Nd4NiSi3O13 (P63) by ML-r²SCAN, of the electrons alone, at long wavelengths -> refractive index 1.91
Zn3TeS2 (Cc) by ML-r²SCAN and r²SCAN+rVV10 -> refractive index 2.53
Sr2Hf7O16 (R-3) by ML-HSE06, of the electrons alone, at long wavelengths -> refractive index 2.00
Ca2CuTeO6 (I4/mmm) by ML-HSE06, on the structure from r²SCAN+U, of the electrons alone, at long wavelengths -> refractive index 1.99
SmTeO4F (P21/c) by ML-hybrid DFT (HSE06) -> refractive index 1.79
Fe3(CaO4)2(OH)2 (P2) by ML-r²SCAN+U and HSE06 -> refractive index 2.14
Ra6SeS5 (C2/m) by ML-r²SCAN and r²SCAN+rVV10 -> refractive index 2.09
KLi3MnPS6 (P-43n) by ML-hybrid DFT (HSE06) -> refractive index 2.03
SrNiIrO6 (P312) by ML-hybrid DFT (HSE06) -> refractive index 2.56
MnCd3SnRuO7 (P21) by ML-HSE06, on the structure from r²SCAN+U, of the electrons alone, at long wavelengths -> refractive index 2.28
K2Ba2NpO6 (C2/m) by ML-r²SCAN, of the electrons alone, at long wavelengths -> refractive index 1.81
YHfZr3SbTe11 (R-3m) by ML-hybrid DFT (HSE06) -> refractive index 3.59